Estimates, from a fitted model

# ML-estimated E_g [electronvolts]; ML-estimated thermal conductivity [W/(cm K)]; ML-estimated shear modulus [gigapascals]; ML-estimated formation enthalpy [eV/at.]
ZnMo0.2W0.8O4 | 3.39 0.0235 48.9 -2.1
Er2Hf2O7 | 5.02 0.0182 97 -3.9
Sr2GeBr2O3 | 4.95 0.0162 22.4 -2.6
Ba2TmNbO6 | 3.79 0.0315 87 -3.5
K2Ca(SO3)2 | 6.24 0.0188 19.8 -2.2
Sn2CsLaCdSe7 | 1.91 0.00425 13.2 -1.0
NdAlH4O5 | 5.90 0.0192 41.4 -2.2
SnBi4S8 | 0.91 0.0072 21.0 -0.36
Cs2Cd(SnTe3)2 | 1.14 0.00399 8.3 -0.61
ZnI1.96Br0.04 (No. 142) | 4.41 0.0106 7.5 -0.77
SPI | 2.31 0.0205 8.7 -0.18
V0.75P0.25O2 | 1.32 0.0306 53 -2.6
Ba4KO4Cl | 4.18 0.0109 24.8 -2.7
SnP2H6O10 (No. 4) | 5.62 0.0174 21.9 -1.7
Rb3Ta2AsS9.9Se1.1 | 1.99 0.0072 11.5 -0.9
CaHgSe2 | 1.77 0.0089 19.4 -1.2
Si0.9Ge0.1O2 | 7.74 0.0406 41.7 -3.0
K2BaSO4 | 5.03 0.0124 18.0 -2.3
K4CuSb2Cl12 | 1.52 0.0053 7.7 -1.5
Rb1.8Cs0.2HgC4N4 (No. 167) | 6.35 0.0137 3.18 0.02
CdSiP0.05As1.95 | 1.55 0.0366 33.2 -0.19
La0.99Ce0.01P3O9 | 8.02 0.0310 29.5 -2.9
RbCoZrSe3 | 0.58 0.0098 17.7 -1.2
Hg0.99Cu0.01Br | 2.47 0.00494 7.1 -0.53